Properties predicted by machine learning for real and hypothetical materials

1. Al(001) on a fluorite-structured PbF₂(111) substrate: ML-r2SCAN+rVV10 (remark: this method failed a lab check) reversible work per unit area to separate the interface into two free surfaces 0.71 J m-2
2. Al(111) on a SiO₂(101) (α-cristobalite type) substrate: ML-r2SCAN+rVV10 (remark: this method failed a lab check) reversible work per unit area to separate the interface into two free surfaces 0.19 J m-2
3. Pd(111) on a Co2Si-structured Ni₂Si(210) substrate: ML-r2SCAN+rVV10 (remark: this method failed a lab check) reversible work per unit area to separate the interface into two free surfaces 3.98 J m-2
4. Pb(111) on a Ti-ended Mn5Si3-structured Ti₅Si₃(101̄1) substrate: ML-r2SCAN+rVV10 (remark: this method failed a lab check) reversible work per unit area to separate the interface into two free surfaces 1.98 J m-2
5. Co(0001) on a ζ-Fe2N-structured V₂C(111) substrate: ML-r2SCAN+rVV10 (remark: this method failed a lab check) reversible work per unit area to separate the interface into two free surfaces 3.85 J m-2
6. Cd(0001) on a ZrO₂(111) (baddeleyite type) substrate: ML-r2SCAN+rVV10 (remark: this method failed a lab check) reversible work per unit area to separate the interface into two free surfaces 0.52 J m-2
7. Au(111) on a B-ended aluminium diboride-structured VB₂(0001) substrate: ML-r2SCAN+rVV10 (remark: this method failed a lab check) reversible work per unit area to separate the interface into two free surfaces 2.31 J m-2
8. Co(0001) on Ga-ended Ti2GaC(0001) (211 MAX structure): ML-r2SCAN+rVV10 (remark: this method failed a lab check) reversible work per unit area to separate the interface into two free surfaces 3.69 J m-2
9. Sr(001) on a Si-ended FeSi-structured CoSi(111) substrate: ML-r2SCAN+rVV10 (remark: this method failed a lab check) reversible work per unit area to separate the interface into two free surfaces 2.23 J m-2
10. Tl(0001) on a rock salt-structured BaO(110) substrate: ML-r2SCAN+rVV10 (remark: this method failed a lab check) reversible work per unit area to separate the interface into two free surfaces 0.80 J m-2
11. Zn(0001) on a fluorite-structured BaF₂(110) substrate: ML-r2SCAN+rVV10 (remark: this method failed a lab check) reversible work per unit area to separate the interface into two free surfaces 0.40 J m-2
12. Pt(111) on a TaN(112̄0) (ε-TaN type) substrate: ML-r2SCAN+rVV10 (remark: this method failed a lab check) reversible work per unit area to separate the interface into two free surfaces 2.63 J m-2
13. CoAl(110) on an anti-anatase-structured Mo₂N(001) substrate: ML-r2SCAN+rVV10 (remark: this method failed a lab check) reversible work per unit area to separate the interface into two free surfaces 3.44 J m-2
14. NiAl(110) on a litharge-structured SnO(001) substrate: ML-r2SCAN+rVV10 (remark: this method failed a lab check) reversible work per unit area to separate the interface into two free surfaces 1.02 J m-2
15. In(101) on SnO2(110) (rutile structure): ML-r2SCAN+rVV10 (remark: this method failed a lab check) reversible work per unit area to separate the interface into two free surfaces 1.33 J m-2
16. Fe(110) on a CrB-structured NbB(010) substrate: ML-r2SCAN+rVV10 (remark: this method failed a lab check) reversible work per unit area to separate the interface into two free surfaces 4.49 J m-2
17. Rh(001) on a shcherbinaite-structured V₂O₅(001) substrate: ML-r2SCAN+rVV10 (remark: this method failed a lab check) reversible work per unit area to separate the interface into two free surfaces 1.18 J m-2
18. Na(110) on a molybdenum disilicide-structured MoSi₂(001) substrate: ML-r2SCAN+rVV10 (remark: this method failed a lab check) reversible work per unit area to separate the interface into two free surfaces 1.42 J m-2
19. Re(0001) on a rock salt-structured NbC(110) substrate: ML-r2SCAN+rVV10 (remark: this method failed a lab check) reversible work per unit area to separate the interface into two free surfaces 5.18 J m-2
20. W(110) on ReB2(10−10) (rhenium diboride structure): ML-r2SCAN+rVV10 (remark: this method failed a lab check) reversible work per unit area to separate the interface into two free surfaces 5.77 J m-2
21. Co(0001) on a γ-LiAlO2-structured LiAlO₂(100) substrate: ML-r2SCAN+rVV10 (remark: this method failed a lab check) reversible work per unit area to separate the interface into two free surfaces 0.63 J m-2
22. Bi(0001) on a Sn-ended orthorhombic perovskite-structured SrSnO₃(010) substrate: ML-r2SCAN+rVV10 (remark: this method failed a lab check) reversible work per unit area to separate the interface into two free surfaces 0.60 J m-2
23. Ru(0001) on an orthorhombic perovskite-structured LaInO₃(001) substrate: ML-r2SCAN+rVV10 (remark: this method failed a lab check) reversible work per unit area to separate the interface into two free surfaces 2.11 J m-2
24. Cd(0001) on a shcherbinaite-structured V₂O₅(001) substrate: ML-r2SCAN+rVV10 (remark: this method failed a lab check) reversible work per unit area to separate the interface into two free surfaces 0.73 J m-2